Task: estimate the ML-r2SCAN+rVV10 result for a (0001)-oriented surface of Be1 P2 S6 Sr1 (P-31c).
Answer: ionization potential 6.76 eV

Task: estimate the ML-DFT (r2SCAN) result for Ga2 Ir3 La1 (Pbam).
Answer: bulk modulus 180 GPa